Estimates for ideal, clean interfaces

Task: estimate the ML-r2SCAN+rVV10 result for Fm-3m AcH2(111) on P63/mmc Lu(10-10).
Answer: work of separation 1.71 J/m²

Task: estimate the ML-r2SCAN+rVV10 result for cubic ZrN(100) covered by cubic TbHg(100).
Answer: work of separation 2.3 J/m²

Task: estimate the ML-r2SCAN+rVV10 result for cubic YAg(111) covered by tetragonal Sn(101).
Answer: work of separation 2.28 J/m²

Q: What does ML-r2SCAN+rVV10 give for orthorhombic BaBr2(101) covered by hexagonal BN(0001)?
A: The work of separation is 0.23 J/m².

Task: estimate the ML-r2SCAN+rVV10 result for trigonal ZrSe2(0001) covered by hexagonal TiSe(10-10) (remark: this method failed a lab check: work of separation).
Answer: work of separation 0.3 J/m²

Q: What does ML-r2SCAN+rVV10 give for the interface between Ir(111) and Si-terminated Mo5Si3(110) (remark: this method has passed no lab check, and failed one on pairs that react)?
A: The work of separation is 4.28 J/m².

Task: estimate the ML-r2SCAN+rVV10 result for tetragonal SrMoO4(101) covered by trigonal La2O2Se(0001).
Answer: work of separation 0.78 J/m²

Q: What does ML-r2SCAN+rVV10 give for hexagonal Cd(0001) covered by hexagonal Nb2AlC(0001)?
A: The work of separation is 3.43 J/m².

Task: estimate the ML-r2SCAN+rVV10 result for Pnma Pd3B(001) on P42/n Hf3Ge(100).
Answer: work of separation 4.17 J/m²

Q: What does ML-r2SCAN+rVV10 give for F-43m ScNiSb(110) on Ama2 Sr2SnS4(010)?
A: The work of separation is 1.16 J/m².

Task: estimate the ML-r2SCAN+rVV10 result for cubic YPt3(111) covered by trigonal NiTe2(0001).
Answer: work of separation 1.87 J/m²

Task: estimate the ML-r2SCAN+rVV10 result for F-43m ZnTe(100) on Fm-3m MgSe(100).
Answer: work of separation 0.37 J/m²